Surrogate-model predictions

According to ML-estimated r2SCAN+rVV10, Rh(110) (Fm-3m) grown on Nb₃Ge(110) (Pm-3n) has an ideal work of separation of 5.8 J/m2.
According to ML-estimated r2SCAN+rVV10, Im-3m Li(100) on Fd-3m LuIr2(110) has an ideal work of separation of 2.85 J/m2.
At the ML-estimated r2SCAN+rVV10 level, Ta₂B(211) (I4/mcm) grown on MoP₂(021) (Cmc2₁) shows an ideal work of separation of 3.7 J/m2.
At the ML-estimated r2SCAN+rVV10 level, LaNi₂(110) (Fd-3m) grown on TiRu(110) (Pm-3m) shows an ideal work of separation of 3.72 J/m2.
At the ML-estimated r2SCAN+rVV10 level, P-62m Pt2Ge(11-21) on Pm-3m BaMoO3(111) shows an ideal work of separation of 3.1 J/m2.
At the ML-estimated r2SCAN+rVV10 level, ZrO₂(110) (Fm-3m) grown on Rb₂PtC₂(11-20) (P-3m1) shows an ideal work of separation of 0.95 J/m2.
At the ML-estimated r2SCAN+rVV10 level, LaRh₂(111) (Fd-3m) grown on Nb₅N₆(0001) (P6₃/mcm) shows an ideal work of separation of 3.5 J/m2.
At the ML-estimated r2SCAN+rVV10 level, ZrC(100) (Fm-3m) grown on MgTe₂(100) (Pa-3) (remark: this method failed a lab check: work of separation) shows an ideal work of separation of 0.65 J/m2.
According to ML-estimated r2SCAN+rVV10, TbTe(100) (Fm-3m) grown on LaSn₃(100) (Pm-3m) has an ideal work of separation of 0.94 J/m2.
At the ML-estimated r2SCAN+rVV10 level, V₃B₄(001) (Immm) grown on Sb₂Te₂Se(0001) (R-3m) (remark: this method failed a lab check: work of separation) shows an ideal work of separation of 1.86 J/m2.
At the ML-estimated r2SCAN+rVV10 level, ZrB₂(10-11) (P6/mmm) grown on Ag(100) (Fm-3m) shows an ideal work of separation of 2.4 J/m2.
At the ML-estimated r2SCAN+rVV10 level, a film of Ir(111) on MgTiO₃(10−14) (remark: this method failed a lab check: a work of adhesion's change between two substrates) shows an ideal work of separation of 1.24 J/m2.